ML-r2SCAN+rVV10 with HSE06 band edges gives the orthorhombic LaRhO<sub>3</sub>(110)/orthorhombic BiTaO<sub>4</sub>(110) heterojunction a conduction band step from the substrate to the film of -0.68 eV.